Approximate values from a learned model for materials that may not exist (not simulated directly):

With ML-r2SCANh, we obtain for ZnThN2 (No. 4) (remark: without LO-TO splitting) a highest zone-center phonon of 677 cm-1. With ML-r²SCAN, we obtain for Mg2Cd3W5O20 (No. 13) (remark: without LO-TO splitting) a highest zone-center phonon of 937 cm-1. With ML-r2SCAN+rVV10, we obtain for C30H30HgN4 (No. 2) (remark: without LO-TO splitting) a highest zone-center phonon of 3183 cm-1. Calculations on LaZrF7 (No. 12) with ML-r²SCAN (remark: without LO-TO splitting) yield a highest zone-center phonon of 605 cm-1. Calculations on Na9Li3Al3FeO12 (No. 15) with ML-r²SCAN (remark: without LO-TO splitting) yield a highest zone-center phonon of 815 cm-1. With ML-r2SCAN+U, we obtain for SnLu3O9 (No. 9) (remark: without LO-TO splitting) a highest zone-center phonon of 910 cm-1. With ML-r²SCAN, we obtain for AgTi2PS10 (No. 7) (remark: without LO-TO splitting) a highest zone-center phonon of 609 cm-1. Calculations on Al3(TeO6)(InO3) (No. 173) with ML-r²SCAN (remark: without LO-TO splitting) yield a highest zone-center phonon of 862 cm-1. With ML-GGA-PBEsol, we obtain for K3LiCa2F8 (No. 15) (remark: without LO-TO splitting) a highest zone-center phonon of 460 cm-1. Calculations on Mg2V2CrSe3S4 (No. 8) with ML-r²SCAN (remark: without LO-TO splitting) yield a highest zone-center phonon of 372 cm-1. Calculations on CaLaPtCu (No. 38) with ML-r²SCAN (remark: without LO-TO splitting) yield a highest zone-center phonon of 172 cm-1. Calculations on RbPuO3Cl (P21/m) with ML-r2SCAN+U (remark: without LO-TO splitting) yield a highest zone-center phonon of 843 cm-1.